Surrogate-model predictions

ML-r2SCAN+rVV10 gives B2 TbZn(100) deposited on orthorhombic Pd3Te2(010) a W_sep of 3.3 J/m^2.

ML-r2SCAN+rVV10 predicts that P6222 NbSi2(10-10) on Cmcm Sr2Ta2O7(010) (remark: this method failed a lab check: work of separation) has a W_sep of 1.1 J/m^2.

ML-r2SCAN+rVV10 gives cubic LuS(100) deposited on orthorhombic YCuS2(100) (remark: this method failed a lab check: work of separation) a W_sep of 1 J/m^2.

ML-r2SCAN+rVV10 predicts that orthorhombic SrBi2Ta2O9(100) deposited on rhombohedral SmSI(0001) has a W_sep of 0.3 J/m^2.

ML-r2SCAN+rVV10 predicts that rhombohedral AgScO2(11-20) deposited on tetragonal ZnF2(101) has a W_sep of 1.2 J/m^2.

ML-r2SCAN+rVV10 gives cubic HoTl(111) deposited on cubic LiBr(100) (remark: this method failed a lab check: work of separation) a W_sep of 0.5 J/m^2.

ML-r2SCAN+rVV10 predicts that R32 Ni3S2(10-11) on P-43m Cu3NbS4(100) (remark: this method failed a lab check: work of separation) has a W_sep of 1.2 J/m^2.

ML-r2SCAN+rVV10 predicts that cubic CoGa(110) deposited on L-Mg2NF(001) (remark: this method failed a lab check: work of separation) has a W_sep of 1.2 J/m^2.

ML-r2SCAN+rVV10 gives cubic ZrC(100) deposited on tetragonal GeO2(100) (remark: this method failed a lab check: work of separation) a W_sep of 1.1 J/m^2.

ML-r2SCAN+rVV10 predicts that hexagonal ZnO(0001)A deposited on rhombohedral YOF(01-12) has a W_sep of 1.2 J/m^2.

ML-r2SCAN+rVV10 predicts that monoclinic Ta2Se3(10-1) deposited on triclinic HfZrO4(101) [baddeleyite (-101)] (remark: this method failed a lab check: work of separation) has a W_sep of 0.7 J/m^2.

ML-r2SCAN+rVV10 gives NiAs-type RhTe(10-11) deposited on hexagonal TiB2(10-12) a W_sep of 3.2 J/m^2.

ML-r2SCAN+rVV10 predicts that tetragonal CuAu(101) deposited on cubic Mg3NF3(100) (remark: this method failed a lab check: work of separation) has a W_sep of 1.1 J/m^2.

ML-r2SCAN+rVV10 gives rhombohedral As(0001) deposited on face-centered cubic Al(110) a W_sep of 0.8 J/m^2.

ML-r2SCAN+rVV10 gives orthorhombic NiSi(001) deposited on hexagonal Mo2GaC(10-12) a W_sep of 3 J/m^2.

ML-r2SCAN+rVV10 predicts that C2/c YNbO4(010) on I41/amd TiO2(101) has a W_sep of 0.5 J/m^2.

ML-r2SCAN+rVV10 predicts that hexagonal YCu5(10-10) deposited on orthorhombic Rh2O3(100) (remark: this method failed a lab check: work of separation) has a W_sep of 3.9 J/m^2.

ML-r2SCAN+rVV10 predicts that cubic InAs(110) deposited on orthorhombic InOF(101) has a W_sep of 0.9 J/m^2.

ML-r2SCAN+rVV10 predicts that face-centered cubic Au(111) deposited on orthorhombic IrSi(101) has a W_sep of 2.3 J/m^2.

ML-r2SCAN+rVV10 predicts that rhombohedral Sb(01-15) deposited on cubic AuZn(100) has a W_sep of 1.2 J/m^2.

ML-r2SCAN+rVV10 predicts that tetragonal Ti4O5(101) deposited on tetragonal NbAs(001) has a W_sep of 3.6 J/m^2.

ML-r2SCAN+rVV10 gives Fm-3m ScSb(100) on Pm-3m LaCd(100) a W_sep of 1.6 J/m^2.

ML-r2SCAN+rVV10 predicts that cubic PtP2(100) deposited on cubic Cu3NbS4(100) has a W_sep of 0.9 J/m^2.

ML-r2SCAN+rVV10 gives hexagonal CdS(10-10) deposited on rhombohedral RbLuS2(0001) a W_sep of 0.3 J/m^2.